Ti-doped Cu at 450 K; ML-r²SCAN; free energy of segregation to grain boundaries: -0.46 eV
Os in Au at 600 K; ML-r²SCAN; free energy of segregation to grain boundaries: -0.10 eV
Re-doped Mo at 850 K; ML-r²SCAN; free energy of segregation to grain boundaries: -0.27 eV
C-doped Al at 800 K; ML-r²SCAN; free energy of segregation to grain boundaries: -0.45 eV
Li-doped W at 550 K; ML-r²SCAN; free energy of segregation to grain boundaries: -0.83 eV
Ti-doped Ni at 650 K; ML-r²SCAN; free energy of segregation to grain boundaries: -0.39 eV
Sn-doped Ag at 700 K; ML-r²SCAN; free energy of segregation to grain boundaries: -0.14 eV
Sc-doped Al at 700 K; ML-r²SCAN; free energy of segregation to grain boundaries: -0.37 eV